Machine-learning estimates:

compound	theory	remark	electron barrier from the first layer into the second [eV]
junction between Al0.9375Ga0.0625As0.875Sb0.125 and GaAs0.5P0.25Sb0.25 on GaP(110)	ML-HSE06 with spin–orbit coupling	this method failed a lab check	0.39
junction between In0.125Al0.375Ga0.5N and In0.25Al0.6875Ga0.0625N on GaN(10−10)	ML-HSE06 with spin–orbit coupling	this method failed a lab check	-0.02
junction between InxGa1−xSb (x = 0.125) and In0.3125Al0.6875As0.75Sb0.25 on InAs(001)	ML-HSE06 with spin–orbit coupling	this method failed a lab check	0.05
junction between In0.125Ga0.875As0.6875P0.3125 and In0.375Al0.5Ga0.125As on Ge(110)	ML-HSE06 with spin–orbit coupling	this method failed a lab check	0.06
In0.625Al0.0625Ga0.3125As0.8125Sb0.1875/In0.125Al0.6875Ga0.1875As0.6875Sb0.3125 on In0.6875Ga0.3125As(001)	ML-HSE06 with spin–orbit coupling	this method failed a lab check	0.88
junction between InxAl1−xAs (x = 0.1875) and InAs1−xPx (x = 0.9375) on InP(110)	ML-HSE06 with spin–orbit coupling	this method failed a lab check	-0.53
junction between AlxGa1−xSb (x = 0.5625) and ZnxCd1−xS (x = 0.3125) on GaSb(001)	ML-HSE06 with spin–orbit coupling	this method failed a lab check	-0.99
junction between CdxMg1−xS (x = 0.9375) and InAs on InP(110)	ML-HSE06 with spin–orbit coupling	this method failed a lab check	-0.24
In0.625Al0.375P/ZnS0.25Se0.75 on MgSe(001)	ML-HSE06 with spin–orbit coupling	this method failed a lab check	-0.25
junction between Al0.125Ga0.875As0.4375Sb0.5625 and AlAs on GaAs(110)	ML-HSE06 with spin–orbit coupling	this method failed a lab check	0.00
junction between AlAs and Si1−xGex (x = 0.875) on Ge(001)	ML-HSE06 with spin–orbit coupling	this method failed a lab check	0.05
junction between CdS and InxGa1−xAs (x = 0.25) on InAs(001)	ML-HSE06 with spin–orbit coupling	this method failed a lab check	-0.22
junction between Hg0.6875Zn0.1875Cd0.125S0.0625Te0.9375 and CdxMg1−xTe (x = 0.9375) on CdTe(001)	ML-HSE06 with spin–orbit coupling	this method failed a lab check	0.87
junction between GaAs1−xPx (x = 0.0625) and AlAs on Ge(110)	ML-HSE06 with spin–orbit coupling	this method failed a lab check	0.06
junction between In0.3125Ga0.6875As0.75Sb0.25 and Hg0.375Mg0.625S0.5625Se0.4375 on InP(110)	ML-HSE06 with spin–orbit coupling	this method failed a lab check	0.00
junction between AlxGa1−xAs (x = 0.75) and AlP on Zn0.8125Cd0.1875S(110)	ML-HSE06 with spin–orbit coupling	this method failed a lab check	-0.21
junction between AlxGa1−xAs (x = 0.9375) and In0.0625Ga0.9375As0.4375P0.5625 on GaAs(001)	ML-HSE06 with spin–orbit coupling	this method failed a lab check	0.10
junction between In0.3125Ga0.6875As0.375P0.625 and ZnS1−xTex (x = 0.6875) on GaAs0.625Sb0.375(001)	ML-HSE06 with spin–orbit coupling	this method failed a lab check	0.52
Hg0.625Mg0.375S/InP on InP(001)	ML-HSE06 with spin–orbit coupling	this method failed a lab check	0.47
junction between In0.1875Al0.125Ga0.6875As0.625P0.375 and GaAs1−xPx (x = 0.625) on GaAs(001)	ML-HSE06 with spin–orbit coupling	this method failed a lab check	0.08
In0.4375Ga0.5625Sb/In0.4375Al0.5625Sb on InAs(001)	ML-HSE06 with spin–orbit coupling	this method failed a lab check	0.50
junction between AlAs and In0.375Al0.625As0.4375P0.5625 on InP(001)	ML-HSE06 with spin–orbit coupling	this method failed a lab check	0.05
In0.1875Ga0.8125As/Hg0.125Zn0.875S0.125Se0.875 on GaAs(110)	ML-HSE06 with spin–orbit coupling	this method failed a lab check	-0.01
junction between HgxMg1−xTe (x = 0.625) and CdSe1−xTex (x = 0.875) on InSb(110)	ML-HSE06 with spin–orbit coupling	this method failed a lab check	0.27